Surrogate-model predictions

hexagonal YCu₅(101̄0)/trigonal MgI₂(0001) interface
functional: surrogate r²SCAN+rVV10
remark: this method failed a lab check: work of separation
work of separation W_sep: 0.31 J m⁻²

Pm-3m HfRu(110) on Pn-3m SiC2N4(110)
functional: surrogate r²SCAN+rVV10
remark: this method failed a lab check: work of separation
work of separation W_sep: 1.18 J m⁻²